Properties predicted by machine learning for materials that may not exist (not calculations)

[ML-DFT (r2SCAN)] TiHfSb (Pnma, no. 62): formation energy = -0.59 eV per atom
[ML-DFT (r2SCAN)] Sr2PdPt (P21/m): formation energy = -0.76 eV per atom